{"compound": "a-S23Ge24Te53", "method": "ML-r²SCAN+rVV10", "remark": "a learned potential made the glass", "formation energy [eV/atom]": 0.0}
{"compound": "a-Si52Te25B13O10 (mass density 2.405 g cm⁻³)", "method": "ML-r²SCAN+rVV10", "remark": "a learned potential made the glass", "formation energy [eV/atom]": 0.0}
{"compound": "a-Bi70H30 (mass density 2.182 g cm⁻³)", "method": "ML-r²SCAN+rVV10", "remark": "a learned potential made the glass", "formation energy [eV/atom]": 0.1}
{"compound": "amorphous Si43H36N21 at 2.246 g/cm³", "method": "ML-r²SCAN+rVV10", "remark": "a learned potential made the glass", "formation energy [eV/atom]": -0.3}
{"compound": "amorphous Ca51La32Zr17 alloy", "method": "ML-r2SCAN", "remark": "a learned potential made the glass", "formation energy [eV/atom]": 0.2}
{"compound": "amorphous 55.3SiO2-26.6GeO2-6.4Al2O3-11.7ZrO2 (mol%)", "method": "ML-r²SCAN+rVV10", "remark": "a learned potential made the glass", "formation energy [eV/atom]": -2.7}
{"compound": "amorphous Hf78Zn22 oxide", "method": "ML-r²SCAN+rVV10", "remark": "a learned potential made the glass", "formation energy [eV/atom]": -3.4}
{"compound": "amorphous 74.9TiO2-11.7Ta2O5-13.4HfO2 (mol%)", "method": "ML-r²SCAN+rVV10", "remark": "a learned potential made the glass", "formation energy [eV/atom]": -3.3}
{"compound": "amorphous 57.8HfO2-26.6SiO2-11.6Y2O3-4B2O3 (mol%)", "method": "ML-r²SCAN+rVV10", "remark": "a learned potential made the glass", "formation energy [eV/atom]": -3.5}
{"compound": "amorphous Ge28Se62Ta10", "method": "ML-r²SCAN+rVV10", "remark": "a learned potential made the glass", "formation energy [eV/atom]": -0.3}
{"compound": "amorphous Hf44P34Al22 oxide", "method": "ML-r²SCAN+rVV10", "remark": "a learned potential made the glass", "formation energy [eV/atom]": -3.2}
{"compound": "amorphous W55Y45 alloy", "method": "ML-r2SCAN", "remark": "a learned potential made the glass", "formation energy [eV/atom]": 0.4}
{"compound": "amorphous 42.9Y2O3-37.1ZrO2-20SiO2 (mol%)", "method": "ML-r²SCAN+rVV10", "remark": "a learned potential made the glass", "formation energy [eV/atom]": -3.7}
{"compound": "a-As17S83", "method": "ML-r²SCAN+rVV10", "remark": "a learned potential made the glass", "formation energy [eV/atom]": 0.0}
{"compound": "a-Hf0.65La0.35O1.491N0.223", "method": "ML-r²SCAN+rVV10", "remark": "a learned potential made the glass", "formation energy [eV/atom]": -3.5}
{"compound": "amorphous Ga67Hf25Si8 oxynitride with 50% N", "method": "ML-r²SCAN+rVV10", "remark": "a learned potential made the glass", "formation energy [eV/atom]": -1.7}
{"compound": "a-C77Ta23 (mass density 2.254 g cm⁻³)", "method": "ML-r²SCAN+rVV10", "remark": "a learned potential made the glass", "formation energy [eV/atom]": 0.3}
{"compound": "a-Ge47P4Te49", "method": "ML-r²SCAN+rVV10", "remark": "a learned potential made the glass", "formation energy [eV/atom]": 0.1}
{"compound": "amorphous 62.4HfO2-31.7ZrO2-5.8Y2O3 (mol%)", "method": "ML-r²SCAN+rVV10", "remark": "a learned potential made the glass", "formation energy [eV/atom]": -3.7}
{"compound": "amorphous Ti68Zr24Fe8 oxide", "method": "ML-r²SCAN+rVV10", "remark": "a learned potential made the glass", "formation energy [eV/atom]": -3.3}
{"compound": "amorphous In50Sn20W17Mg13 oxide", "method": "ML-r²SCAN+rVV10", "remark": "a learned potential made the glass", "formation energy [eV/atom]": -2.0}
{"compound": "a-Si0.45Al0.31Y0.24O0.69N0.69", "method": "ML-r²SCAN+rVV10", "remark": "a learned potential made the glass", "formation energy [eV/atom]": -2.3}
{"compound": "amorphous 79Nb2O5-21Ta2O5 (mol%)", "method": "ML-r²SCAN+rVV10", "remark": "a learned potential made the glass", "formation energy [eV/atom]": -2.9}
{"compound": "amorphous Sb19Ge23Se58", "method": "ML-r²SCAN+rVV10", "remark": "a learned potential made the glass", "formation energy [eV/atom]": -0.2}
{"compound": "a-Si84B16 (mass density 2.244 g cm⁻³)", "method": "ML-r²SCAN+rVV10", "remark": "a learned potential made the glass", "formation energy [eV/atom]": 0.3}
{"compound": "amorphous 64.6SiO2-22Al2O3-13.4ZrO2 (mol%)", "method": "ML-r²SCAN+rVV10", "remark": "a learned potential made the glass", "formation energy [eV/atom]": -3.1}
{"compound": "amorphous La37C37Ti26 oxide", "method": "ML-r²SCAN+rVV10", "remark": "a learned potential made the glass", "formation energy [eV/atom]": -3.2}
{"compound": "amorphous 75HfO2-10.6Y2O3-9.4La2O3-5Al2O3 (mol%)", "method": "ML-r²SCAN+rVV10", "remark": "a learned potential made the glass", "formation energy [eV/atom]": -3.7}
{"compound": "a-Sb25Ge11Ga12Te52", "method": "ML-r²SCAN+rVV10", "remark": "a learned potential made the glass", "formation energy [eV/atom]": -0.1}
{"compound": "amorphous 56PbO-44ZrO2 (mol%)", "method": "ML-r²SCAN+rVV10", "remark": "a learned potential made the glass", "formation energy [eV/atom]": -2.5}
{"compound": "amorphous W75H25 at 3.125 g/cm³", "method": "ML-r²SCAN+rVV10", "remark": "a learned potential made the glass", "formation energy [eV/atom]": 0.5}
{"compound": "amorphous W47Fe35P18 alloy", "method": "ML-r2SCAN", "remark": "a learned potential made the glass", "formation energy [eV/atom]": 0.1}